Estimates, from a fitted model

For each compound: ML-estimated linear thermal expansion coefficient [10⁻⁶/K]; ML-estimated Debye temperature [kelvins]
Lu1.97C0.03O3, 7.8 386
RbCl0.8Br0.2, 38.1 160
La0.2Bi0.8CO3F, 17.5 309
La1.92Nd0.08C2.949, 10.2 346
TlAlS2, 12.0 200
SrMg2MnSiO7, 9.3 547
Mo0.8V0.2, 6.1 445
Cr0.92Au4.08, 15.7 184
Ce3N4 (R-3m), 10.2 369
Zr3GeSi2 (P6_3/mmc), 9.1 484
AgTb5Te8 (Fd-3m), 10.9 182
Ba4O5Te, 14.5 246
Na4CaTe3O12, 18.3 439
CaCr2S4, 10.2 363
Hf4Ta0.92Ti0.08C4.7, 7.4 545
KNdCuO3, 15.3 389
Al1.99Fe0.01TiO5, 9.6 786
Sn0.997Te0.1Se0.9, 17.2 198
Y3AlSe6, 11.6 250
Mn0.97Mg0.015Sm0.005Ca0.01SiO3, 9.6 557
Pt0.2Ir0.8, 6.7 353
Ti5SiAg2, 11.7 361
CeAl13, 16.3 438
Eu3F3MoO6, 10.7 351
Cr3Ag4S14, 14.6 241
BaCr6La4, 12.2 173
Mo3Br2O10, 24.4 264
YCa4Sm3O10, 10.6 446
Tb3Se4O12F (P6_3mc), 14.3 304
Ba3MgSb2S9, 14.4 233
B18P9Sn8, 5.8 553
KEr(WO4)2 (C2/c), 10.2 316